The following values are all machine-learning estimates of the named functional's results, rather than calculations or measurements. Some random noise has been added.

With the ML-estimated DFT-r2SCAN functional, the interfacial segregation energy for Fe at an interstitial site at the boundary between Si(001) and a film of TaSn2 (relaxed from COD 1527604) (remark: an idealized interface) works out to -2.3 eV.
In this work, the trap binding energy (last interstitial only, all species neutral, positive if trapped) for a single W interstitial held at the As4V cluster in diamond-cubic germanium (Fd3̄m) at the ML-estimated DFT-HSE06 level is 1.7 eV.
For the (Cl_O–Cl_O) defect complex in wurtzite BeO (P6₃mc, No. 186), the E_bind (energy cost of separating the pair) for neutral pair from neutral constituents expected from ML-estimated DFT-HSE06 is about -0.70 eV.
For MoSi2(001) coated with Al(001), with C at 1.00 monolayer coverage at the boundary (remark: this method has passed no lab check, and failed one on pairs that react), we find the ML-estimated r2SCAN+rVV10 relaxed adhesion energy (work per area to split the interface, minimized over which surface keeps the impurity) to be 1.5 J/m2.
ML-estimated DFT-HSE06 puts the pairing energy (neutral pair from neutral constituents, energy cost of separating the pair) for Si on Zn's site next to interstitial O in zinc-blende ZnSe (F-43m) at about 3.79 eV.
Estimated segregation energy for a single Te atom replacing Si at the interface that SiGe(110) forms with HfN (remark: an idealized interface) (ML-estimated DFT-r2SCAN): about -2.6 eV.
With ML-estimated DFT-HSE06, the binding energy (positive if they attract) (between neutral defects) for P on O's site next to interstitial Mn in cubic Sc2O3 (Ia-3) is 3.3 eV.
Within ML-estimated DFT-r2SCAN, the relaxed film-substrate work of separation for the Rh(001)/bixbyite-type In2O3(110) boundary decorated with 1/4 ML of F (remark: not checked against measurements) comes to about 1.1 J/m2.
The segregation energy (dopant energy at the best interface site minus that inside the semiconductor) obtained with ML-estimated DFT-r2SCAN for interstitial B in the interfacial region of V3Ge/Si(110) (remark: an idealized interface) is about -3.27 eV.
Modelling a v_O-C_i pair in α-quartz GeO2 (No. 152) with ML-estimated DFT-HSE06, one finds that the E_bind (positive if bound) for neutral pair from neutral constituents is about 2.9 eV.
Next is Pd(111) on PtCoO2(11-20) with 3.5 atoms of B per square nanometre trapped beneath the film (remark: this method has passed no lab check, and failed one on pairs that react), where ML-estimated r2SCAN+rVV10 puts the relaxed interfacial work of separation at 3.24 J/m2.
Evaluating the bulk-to-interface transfer energy (dopant energy at the best interface site minus that in the semiconductor) for Cu at an interstitial site at the junction of TiAl2 and Si(110) (remark: an idealized interface) with ML-estimated DFT-r2SCAN gives -1.6 eV.
